Q: What does ML-r²SCAN give for Pd$_{2}$Ag$_{3}$In$_{22}$Mg$_{3}$Ce$_{4}$Ca$_{3}$ (Imm2)?
A: The universal anisotropy index is 0.173.

Q: What does ML-r2SCAN+rVV10 give for Pr$_{3}$AsSe$_{3}$ (P6$_{3}$/m)?
A: The universal anisotropy index is 0.38.

Task: estimate the ML-r²SCAN result for Cu$_{2}$RuSc$_{3}$ (P4/mmm).
Answer: universal anisotropy index 0.118

Q: What does ML-r²SCAN give for La$_{5}$SrSi$_{6}$ (C2/m)?
A: The universal anisotropy index is 0.50.

Q: What does ML-r²SCAN give for Pt$_{6}$MnMg$_{5}$ (Immm)?
A: The universal anisotropy index is 0.65.

Q: What does ML-r²SCAN give for AgIr$_{9}$Mn$_{2}$ (P4/mmm)?
A: The universal anisotropy index is 0.45.

Q: What does ML-r²SCAN give for TaMg$_{2}$N$_{3}$ (C2/c)?
A: The universal anisotropy index is 1.66.

Q: What does ML-r²SCAN give for Cu$_{2}$InSr$_{5}$Ge$_{5}$ (Imma)?
A: The universal anisotropy index is 0.182.

Task: estimate the ML-r²SCAN result for AsNi$_{6}$Ge$_{6}$ (P4/mbm).
Answer: universal anisotropy index 0.67

Q: What does ML-r²SCAN give for Al$_{2}$ZnNi$_{4}$Y (R$\bar{3}$m)?
A: The universal anisotropy index is 1.49.

Q: What does ML-r²SCAN give for AuVNbP (P6$_{3}$mc)?
A: The universal anisotropy index is 0.93.

Task: estimate the ML-r²SCAN result for GaRhSm (P$\bar{6}$2m).
Answer: universal anisotropy index 0.42

Task: estimate the ML-r²SCAN result for AuPd$_{5}$Ca$_{6}$ (Immm).
Answer: universal anisotropy index 0.070

Q: What does ML-r²SCAN give for U$_{2}$AsSi (P2$_{1}$/m)?
A: The universal anisotropy index is 0.80.

Q: What does ML-r²SCAN give for Pd$_{3}$La$_{3}$Ge (Imm2)?
A: The universal anisotropy index is 0.75.

Task: estimate the ML-r²SCAN result for Fe6Co2Cu3Ru (P212121).
Answer: universal anisotropy index 1.67